Source of all values: a machine-learned model estimating the named method's output, not calculations or measurements. Some random noise has been added.

The ML-predicted r2SCAN data give the bulk-to-interface transfer energy (dopant energy at the best interface site minus that in the semiconductor) for the O_i defect at the amorphous Al2O3/Si3Ge(001) interface (remark: an idealized interface; a learned potential made the glass) as about -1.68 eV.
The predicted pair binding energy for a defect pair in GeO2 (P3121) with one Pt atom in place of a host Ge atom next to Cu at an interstitial site (remark: all defects neutral), using ML-predicted HSE06, is 4.20 eV.
The overall cluster binding energy (all species neutral, positive when more stable than the fully separated parts) for the Be2TeV cluster in silicon, according to ML-predicted HSE06, is 6.0 eV.
The binding energy (cost of moving the two defects far apart, all species neutral) that ML-predicted HSE06 assigns to an extra Hf atom between lattice sites immediately neighbouring Te occupying one Si site in silicon is about 1.2 eV.
Turning to the nearest-neighbour configuration of a single Ta atom replacing W and F at an interstitial site in bulk 2H-WSe2, the ML-predicted HSE06 pairing energy (isolated neutral defects minus neutral pair, positive if bound) amounts to 0.7 eV.
What does ML-predicted r2SCAN+rVV10 give for the work of separation (relaxed, with the impurity staying on whichever surface gives the lower energy) of the interface between Pt(001) and Si3N4(0001) (β-silicon nitride structure) containing a sheet density of 6.7e14 F atoms per cm² (remark: this method failed its lab check)? 1.37 J/m².
For a system consisting of Re(0001) on CrB-type VB(111) with a sheet density of 1.0e15 F atoms per cm² where the two meet (remark: this method has passed no lab check, and failed one on pairs that react), the ML-predicted r2SCAN+rVV10 work of adhesion (energy per area to part the interface into relaxed surfaces, leaving the impurity where the energy is lower) is 1.2 J/m².
Note that the ML-predicted HSE06 binding energy (neutral pair relative to its separate neutral parts, positive if bound) for Ta on the Mo sublattice and the Ba_Mo substitutional defect side by side in bulk 2H-MoS2 is about 0.54 eV.
The ML-predicted r2SCAN number for the interface segregation energy of a single Zr interstitial at the junction of ZrGe (FeB type) and SiGe(001) (remark: an idealized interface) is about -2.6 eV.
